Surrogate-model predictions

Si2N2O (Cmc21), complex of a P atom occupying a N site and interstitial Li by ML-HSE06 => binding energy (positive if they attract) (between neutral defects) 0.76 eV
sapphire (Al2O3), N_i defect paired with an interstitial H atom at nearest-neighbour distance by ML-HSE06 => binding energy (positive if they attract) (between neutral defects) 4.46 eV
wurtzite GaN, Fe on Ga's site next to Mn on Ga's site by estimated HSE06 => pair binding energy at total charge +1 0.28 eV
bixbyite In2O3, calcium atom occupying an indium site paired with a Hf_In substitution by surrogate HSE06 => binding energy when E_F lies at the conduction band's bottom 0.54 eV
silicon, extra Fe atom between lattice sites directly beside the Na interstitial by estimated HSE06 => binding energy of the complex formed via Fe_i(+1) + Na_i(+1) → Fe_i–Na_i(+2) -0.25 eV
cubic InP (F-43m), C_In-V_P pair by ML-HSE06 => binding energy of the complex formed via C_In(+1) + v_P(-1) → C_In–v_P(0) 1.2 eV
β-N4Si3, carbon-on-nitrogen substitution adjacent to a vanadium interstitial defect by ML-estimated hybrid DFT (HSE06) => pair binding energy ((C_N-vanadium_i)²⁻ from C_N¹⁻ + vanadium_i¹⁻, energy cost of separating the pair) -0.16 eV
alpha-CaF2, one Na atom in place of a host Ca atom in the first coordination shell of Cl on the F sublattice by surrogate HSE06 => energy lowering upon pairing, Cl_F(0) + Na_Ca(-1) → Cl_F–Na_Ca(-1) 0.47 eV
4H-SiC (P63mc), H_i-Ni_i pair by ML-estimated HSE06 => binding energy (positive if they attract) (H_i(+1) + Ni_i(+1) → H_i–Ni_i(+2)) -0.19 eV
cuprite (Cu2O), Sb on Cu's site next to Ti on Cu's site by ML-HSE06 => complex binding energy for total charge +1 0.3 eV
zinc-blende ZnSe, extra, interstitial F atom beside a Ge atom occupying a Zn site by ML-estimated HSE06 => complex binding energy with E_F at mid-gap 1 eV
alpha-quartz SiO2 (P3221), extra Be atom between lattice sites as a nearest neighbour of an extra Li atom between lattice sites by ML-estimated HSE06 => binding energy (attraction positive) for Be_i(+2) + Li_i(+1) → Be_i–Li_i(+3) -1.65 eV
bulk hexagonal BN, P on B's site next to interstitial Co by ML-HSE06 => charge-neutral pair binding energy 2.48 eV
monoclinic HfO2, In at a Hf site next to interstitial Ni by surrogate HSE06 => binding energy (positive if they attract) (In_Hf(-1) + Ni_i(+2) → In_Hf–Ni_i(+1)) 0.82 eV
cubic BAs (F-43m), Ca in place of one B atom next to substitutional Si on the As sublattice by ML-estimated HSE06 => energy gain upon Ca_B(+1) + Si_As(-1) → Ca_B–Si_As(0) 0.93 eV
bixbyite Y2O3, I on the O site paired with an extra, interstitial Y atom by ML-predicted HSE06 => pair binding energy for a Fermi level at the conduction band's bottom 0.54 eV
zinc-blende GaAs, Ag_Ga-B_Ga pair by ML-estimated HSE06 => stabilization energy of the pair in Ag_Ga(-2) + B_Ga(0) → Ag_Ga–B_Ga(-2) 0.11 eV
crystalline InGaZnO4, with Ga and Zn ordered in rows, Al_Zn-Ca_Zn complex by ML-estimated HSE06 => binding energy for Al_Zn(+1) + Ca_Zn(0) → Al_Zn–Ca_Zn(+1) 0.07 eV
C (Fd-3m), nearest-neighbour pair of substitutional Mg on the C site and Bi at a site normally held by C by ML-HSE06 => binding energy of the neutral pair 6.17 eV
HfZrO4 (Pc), La-on-Zr substitution directly beside Ga at a site normally held by Hf, an ordered alloy by ML-estimated HSE06 => charge-conserving binding energy for Ga_Hf(-3) + La_Zr(-1) → Ga_Hf–La_Zr(-4) -0.14 eV
alpha-quartz GeO2 (P3121), missing Ge atom paired with a Mn interstitial by estimated HSE06 => binding energy (positive if they attract) (Fermi level at mid-gap) 4.46 eV
rhombohedral LaAlO3, Cu-on-Al substitution adjacent to a vacancy on the O sublattice by ML-estimated HSE06 => stabilization energy of the pair in Cu_Al(-1) + v_O(+2) → Cu_Al–v_O(+1) 1.06 eV
zinc-blende GaP, complex of an As_Ga substitution and a Be_i interstitial by surrogate HSE06 => binding energy of the +2 complex 0.87 eV
CuAu-I ordered InGaAs2, Mg at a Ga site paired with the In vacancy, an ordered alloy by estimated HSE06 => charge-neutral pair binding energy 0.95 eV
m-ZrO2, complex of one Ge atom in place of a host Zr atom and one B atom in place of a host Zr atom at nearest-neighbour separation by ML-predicted HSE06 => neutral-state association energy 0.59 eV
bixbyite Sc2O3, single Na interstitial as a nearest neighbour of Zn substituting for Sc by ML-HSE06 => complex binding energy for total charge -2 1.17 eV
hafnon, HfSiO4, complex of substitutional Ge on the Hf sublattice and a V_O vacancy by ML-HSE06 => fixed-charge binding energy for Ge_Hf(0) + v_O(+2) → Ge_Hf–v_O(+2) 0.88 eV
α-SnO (P4/nmm), Mn interstitial beside an Y atom occupying a Sn site by surrogate HSE06 => binding energy (positive if they attract) (Fermi level at mid-gap) -0.18 eV
rutile SnO2, Mg on Sn's site next to interstitial Li by ML-estimated HSE06 => equilibrium binding energy at the conduction band's bottom 1.38 eV
ZrSiO4 (I41/amd), Hf substituting for Si with a single Al atom replacing Zr as its nearest neighbour by ML-estimated HSE06 => pair binding energy at total charge +1 0.7 eV
tetragonal SrTiO3 (I4/mcm), nearest-neighbor pair of a Be atom at an interstitial site and C replacing an O atom by estimated HSE06 => binding energy (positive if they attract) (C_O(+6) + Be_i(+2) → C_O–Be_i(+8)) -0.26 eV
wurtzite ZnO (P63mc), Li_Zn substitution next to a Te_O substitution by surrogate HSE06 => energy lowering upon pairing, Li_Zn(-1) + Te_O(0) → Li_Zn–Te_O(-1) 0.35 eV